Learned estimates of DFT results for possibly hypothetical materials (not first-principles results)

According to ML-r²SCAN, the (02-21) surface plane of Ti4Mn3Al (R-3m) has an E_vac − E_F of 3.7 eV.